{"formula": "orthorhombic Rb₅AsSe₄F₂", "sg": "Amm2", "xc": "ML-DD-r2SCANH with spin-orbit coupling", "Eg^dir − Eg (DD-r2SCANH) [eV]": 0.006}
{"formula": "tetragonal CdZnS₂", "sg": "I-42d", "xc": "ML-DD-r2SCANH with spin-orbit coupling", "Eg^dir − Eg (DD-r2SCANH) [eV]": 0.000}